Output of a DFT surrogate for real and hypothetical materials (not simulated directly):

Calculations on rhombohedral Cs2O (0001) on top of rhombohedral Al2O3 (01-12) with ML-r²SCAN+rVV10 with HSE06 band edges yield a valence band discontinuity ΔE_v (positive if higher in the film) of 5.8 eV.
With ML-r²SCAN+rVV10 with HSE06 band edges, we obtain for Pmc21 AlGaN2(010) [wurtzite (10-10)] on Cmc21 BaMgF4(010) a valence band discontinuity ΔE_v (positive if higher in the film) of 4.5 eV.
With ML-r²SCAN+rVV10 with HSE06 band edges, we obtain for cubic RbCl (100) on top of rhombohedral LaOF (01-12), coincidence cell 2 a valence band discontinuity ΔE_v (positive if higher in the film) of -0.8 eV.
Calculations on monoclinic Ba2ZnO3 (010) on top of monoclinic ZrS3 (001) with ML-r²SCAN+rVV10 with HSE06 band edges yield a valence band discontinuity ΔE_v (positive if higher in the film) of 1.0 eV.
With ML-r²SCAN+rVV10 with HSE06 band edges, we obtain for orthorhombic SnWO4 (010) on top of rhombohedral Ba3As2O8 (0001) a valence band discontinuity ΔE_v (positive if higher in the film) of 1.5 eV.
With ML-r²SCAN+rVV10 with HSE06 band edges, we obtain for monoclinic V2O5 (001) on top of orthorhombic AlInN2 (100) [wurtzite (11-20)] a valence band discontinuity ΔE_v (positive if higher in the film) of -1.9 eV.
Calculations on cubic PbTe (100) on top of cuprite Cu2O (110) with ML-r²SCAN+rVV10 with HSE06 band edges yield a valence band discontinuity ΔE_v (positive if higher in the film) of 0.1 eV.
With ML-r²SCAN+rVV10 with HSE06 band edges, we obtain for cubic CaF2 (111) on top of cubic AlSb (110) a valence band discontinuity ΔE_v (positive if higher in the film) of -6.1 eV.
With ML-r²SCAN+rVV10 with HSE06 band edges, we obtain for hexagonal BN (0001) on top of trigonal SrZn2As2 (10-11) a valence band discontinuity ΔE_v (positive if higher in the film) of -3.3 eV.
Calculations on half-Heusler NbFeSb (100) on top of kesterite-type Cu2ZnSnS4 (001), coincidence cell 3 with ML-r²SCAN+rVV10 with HSE06 band edges yield a valence band discontinuity ΔE_v (positive if higher in the film) of 0.0 eV.
With ML-r²SCAN+rVV10 with HSE06 band edges, we obtain for orthorhombic BaPdS2 (010) on top of orthorhombic ScAlN2 (110) [wurtzite (10-10)] a valence band discontinuity ΔE_v (positive if higher in the film) of 0.3 eV.
With ML-r²SCAN+rVV10 with HSE06 band edges, we obtain for I4/mmm K2HgO2(001) on P63mc AlN(11-20) a valence band discontinuity ΔE_v (positive if higher in the film) of -0.7 eV.
Calculations on NaCl-type TmN (100) on top of rhombohedral MoS2 (0001) with ML-r²SCAN+rVV10 with HSE06 band edges (remark: 4f levels left out) yield a valence band discontinuity ΔE_v (positive if higher in the film) of 0.8 eV.
Calculations on trigonal CaZn2P2 (0001) on top of tetragonal HgCdTe2 (001) [zincblende (100)] with ML-r²SCAN+rVV10 with HSE06 band edges yield a valence band discontinuity ΔE_v (positive if higher in the film) of 0.4 eV.
With ML-r²SCAN+rVV10 with HSE06 band edges, we obtain for tetragonal Ba2CaWO6 (001) on top of trigonal SiO2 (10-10) a valence band discontinuity ΔE_v (positive if higher in the film) of 1.4 eV.
Calculations on Nowotny–Juza LiZnN (100) on top of cubic Si (111), coincidence cell 2 with ML-r²SCAN+rVV10 with HSE06 band edges yield a valence band discontinuity ΔE_v (positive if higher in the film) of -0.3 eV.